crystal, space group, functional, modulus of rigidity (G) [GPa]
monoclinic Ir2RuSc8, "C2/m, No. 12", ML-r2SCAN, 30.1
orthorhombic ILuMoNi2, "Imm2, No. 44", ML-r²SCAN+D4, 30.0
tetragonal AgBa2Ca2Cu5Sb3, "P-4m2, No. 115", ML-r2SCAN, 27.0
tetragonal NbNd3Sb6Sr3V, "I4/m, No. 87", ML-r2SCAN, 28.4